Properties predicted by machine learning for known or invented materials (not calculations):

compound & space group & case & method & remark & result \\
\hline
VW7(P2O7)8 & P-1 & - & ML-HSE06 & - & high-frequency dielectric constant 3.1 \\
La2Y4Cr2Ga12FeAg3 & Amm2 & - & ML-r²SCAN & - & shear modulus 49 GPa \\
MoTaMnNi & P4mm, #99 & - & ML-r²SCAN & - & shear modulus 84 GPa \\
ordered Mg0.5Zn2.5Pd2(101) & P4/mmm, #123 & - & ML-r²SCAN & - & WF 4.2 eV \\
ordered Mg0.5Zn0.5O & Pna2_1, #33 & - & ML-r²SCAN & - & static dielectric constant 7 \\
Mg(0001) on a N-terminated TaN(10−12) (tungsten carbide structure) substrate & - & - & ML-r2SCAN+rVV10 & this method failed a lab check & interface separation energy 2.0 J m-2 \\
Zr2BiAs3(111) & P-4m2, #115 & - & ML-r²SCAN & - & WF 4.3 eV \\
Li4Ca2Cu6Sb4S13 & I-42m, #121 & In replacing Cu & an ML model of the study of a defect (r2SCAN, against HSE06's band edges) & further charges may be stable & mid-gap defect formation energy in the most favourable chemical-potential limit 1.8 eV \\